Predictions of a model fitted to DFT (not calculations):

Pd(111)/anti-rutile-type Ti₂N(110) / ML-r2SCAN+rVV10 (remark: this method failed a lab check) / work of separation 4.38 J/m²
CuZn(110) on LaOBr(001) (matlockite structure) / ML-r2SCAN+rVV10 (remark: this method failed a lab check) / work of separation 0.27 J/m²
Ir(111)/tungsten carbide-type MoC(101̄1) / ML-r2SCAN+rVV10 (remark: this method failed a lab check) / work of separation 4.60 J/m²
Pd(001) on HfO2(001) (baddeleyite structure) / ML-r2SCAN+rVV10 (remark: this method failed a lab check) / work of separation 1.48 J/m²
Pt(111)/rock salt-type ZrC(110) / ML-r2SCAN+rVV10 (remark: this method failed a lab check) / work of separation 4.75 J/m²
Sr(111)/trigonal boria-type B₂O₃(011̄1) / ML-r2SCAN+rVV10 (remark: this method failed a lab check) / work of separation 0.68 J/m²
La(111) on Pt2Si(101) (ThH2 structure) / ML-r2SCAN+rVV10 (remark: this method failed a lab check) / work of separation 3.31 J/m²
Fe(110)/rock salt-type BaO(110) / ML-r2SCAN+rVV10 (remark: this method failed a lab check) / work of separation 1.53 J/m²
Ba(110)/A-type sesquioxide-type La₂O₃(0001) / ML-r2SCAN+rVV10 (remark: this method failed a lab check) / work of separation 0.62 J/m²
Mg(0001)/ilmenite-type ZnTiO₃(0001) / ML-r2SCAN+rVV10 (remark: this method failed a lab check) / work of separation 1.47 J/m²
Au(001)/Ti-terminated orthorhombic perovskite-type CaTiO₃(010) / ML-r2SCAN+rVV10 (remark: this method failed a lab check) / work of separation 0.89 J/m²
Ba(110)/anti-anatase-type Mo₂N(101) / ML-r2SCAN+rVV10 (remark: this method failed a lab check) / work of separation 1.98 J/m²
AgMg(110) on Al-ended Ta2AlC(0001) (211 MAX structure) / ML-r2SCAN+rVV10 (remark: this method failed a lab check) / work of separation 2.41 J/m²
Zn(0001) on MoO2(100) (tugarinovite structure) / ML-r2SCAN+rVV10 (remark: this method failed a lab check) / work of separation 0.87 J/m²
Li(110)/rock salt-type KBr(110) / ML-r2SCAN+rVV10 (remark: this method failed a lab check) / work of separation 0.33 J/m²
Cu(001)/TiSi₂(010) (C54 type) / ML-r2SCAN+rVV10 (remark: this method failed a lab check) / work of separation 3.13 J/m²